Compound	Symmetry	Case	Theory	Remark	Result
Ga3Mo deposited on amorphous HfO2	-	-	ML-r²SCAN	a learned potential made the glass	unrelaxed work of separation 0.81 J/m²
F-43m AlSb(100) on F-43m InP(110)	-	-	ML-r2SCAN+rVV10 with HSE06 band edges	-	valence offset (film less substrate) 0.54 eV
CoZn13–ZnO (10-10) interface	-	-	ML-r²SCAN	-	interface energy 0.93 J/m²
hexagonal PbSrCa2O6	P-6m2, no. 187	-	ML-r²SCAN	-	bulk modulus 96 GPa
a-Zn0.55Al0.32Ga0.13O1.225	-	-	ML-r2SCAN+rVV10	a learned potential made the glass	formation energy -2.21 eV/atom
trigonal Ac3Si3Ni3HgPd	P-3, no. 147	V_Ni^{0}, Ni-rich	ML-r²SCAN	-	defect formation energy 1.02 eV
TiIr on AlAs(001)	-	-	ML-r²SCAN	-	interface energy 0.87 J/m²
hexagonal MoOS	P-6m2, no. 187	V_O, in the growth that favours it most	ML-r2SCAN+rVV10 with HSE06 band edges	further charges may be stable	formation energy with Fermi level in mid gap 1.30 eV
tetragonal ZrMnCo2As2	I-42d, no. 122	-	ML-r²SCAN	-	bulk modulus 147 GPa
orthorhombic Ca5Al2P6	Pbam, no. 55	Ga_P	ML-HSE	further charges may be stable	transition level above valence band (0/-1) 0.75 eV
K4Mn3C6N10	P-4m2	-	ML-HSE	-	predicted band gap 1.47 eV
tetragonal PbSb2O4	P42/mbc, no. 135	-	ML-r2SCAN+U and HSE06	-	electronic permittivity 4.61